Surrogate-model predictions

## RuAl (111) [Pm-3m]/WSe2 (0001) [P63/mmc]
ML-predicted r²SCAN+rVV10 results
remark: this method failed a lab check: work of separation
work of separation: 1.2 J/m²

## Co2MnSi (110) [Fm-3m]/GdScO3 (001) [Pnma]
ML-predicted r²SCAN+rVV10 results
remark: this method failed a lab check: work of separation
work of separation: 1.9 J/m²

## TaB2 (10-11) [P6/mmm]/SrSn (010) [Cmcm]
ML-predicted r²SCAN+rVV10 results
work of separation: 1.2 J/m²

## Pm-3m HfRu(100) on P4/mbm Nb3B2(100)
ML-predicted r²SCAN+rVV10 results
work of separation: 5.9 J/m²

## P63mc CdS(10-10) on Fm-3m AgBr(100)
ML-predicted r²SCAN+rVV10 results
work of separation: 0.6 J/m²

## Fm-3m VH2(111) on Fd-3m LaMg2(111)
ML-predicted r²SCAN+rVV10 results
work of separation: 2 J/m²

## P63/mmc Tm(0001) on R-3m KHoS2(10-11)
ML-predicted r²SCAN+rVV10 results
remark: this method failed a lab check: work of separation
work of separation: 1.5 J/m²

## MoB (001) [I41/amd]/BP (110) [F-43m]
ML-predicted r²SCAN+rVV10 results
remark: this method failed a lab check: work of separation
work of separation: 2.5 J/m²

## VTc (111) [Pm-3m]/Ho (10-10) [P63/mmc]
ML-predicted r²SCAN+rVV10 results
work of separation: 3.9 J/m²

## NbGe2 (10-11) [P6222]/HgCdTe2 (100) [P-4m2] [zincblende (110)]
ML-predicted r²SCAN+rVV10 results
remark: this method failed a lab check: work of separation
work of separation: 1 J/m²

## Ag(111) on V2O5(001) (shcherbinaite structure)
ML-predicted r²SCAN+rVV10 results
remark: this method failed a lab check: a work of adhesion's change between two substrates
work of separation: 0.8 J/m²

## Fm-3m Ir(110) on P-3m1 Ta2C(0001)
ML-predicted r²SCAN+rVV10 results
work of separation: 6.8 J/m²